However they are worded, all statements below give machine-learned estimates of the named method's results, not calculations or measurements. Some random noise has been added.

At the ML-estimated HSE06 level, the binding energy for the first-neighbour pair formed by Bi at a site normally held by Si and substitutional Ni in silicon (remark: all defects neutral) is 1.85 eV.
Going by ML-estimated r2SCAN, the relaxed work of adhesion for an overlayer of Rh(001) on delafossite-type PdCoO2(01-12) with N at 0.33 monolayer coverage at the buried interface (remark: not checked against measurements) should be 1.46 J/m².
For Rh(111) deposited over a sheet density of 1.2e15 Ti atoms per cm² on PtSi(011) (MnP structure) (remark: this method has passed no lab check, and failed one on pairs that react), the ML-estimated r2SCAN+rVV10 work of separation is about 4.5 J/m².
For reference, the ML-estimated HSE06 binding energy (neutral pair relative to its separate neutral parts, positive if bound) for SiGe, ordered as zinc blende (the real alloy is random) with Ca occupying one Ge site sitting right next to Nb occupying one Ge site is about 1.9 eV.
The ML-estimated r2SCAN number for the segregation energy of substitutional Te at the plane of contact between Zr3Si2 and Ge(111) (remark: an idealized interface) is about -2.57 eV.
If ML-estimated r2SCAN+rVV10 is used for a film of Ni(111) on zircon-type HfSiO4(100) with an amount of O equivalent to 3/4 ML at the interface (remark: this method failed a lab check: a work of adhesion's change between two substrates), the resulting work of separation (relaxed, with the impurity staying on whichever surface gives the lower energy) is 0.7 J/m2.
With the ML-estimated r2SCAN functional, the impurity-modified work of separation for Ti-ended Mn5Si3-type Ti5Si3(10-11) covered first with O at a coverage of 0.18 ML and then with Ag(111) (remark: not checked against measurements) works out to 1.4 J/m².
Applied to vanadium at an interstitial site as a nearest neighbour of Ti at an interstitial site in GeO2 (P42/mnm) (remark: all defects neutral), ML-estimated HSE06 gives the pair binding energy as 0.6 eV.
For Cu(001) on RuB2(110) (ruthenium diboride structure) with 5.7e14 atoms/cm² of Cl trapped beneath the film (remark: this method has passed no lab check, and failed one on pairs that react), the ML-estimated r2SCAN+rVV10 relaxed film-substrate work of separation is about 0.7 J/m2.
